# Output of a DFT surrogate (not calculations)

Formula & Space group & Theory & Interband ε2 (1 eV) \\
\hline
trigonal AuAl₂TiS₅ & P3m1 & ML-r2SCAN & 3.56 \\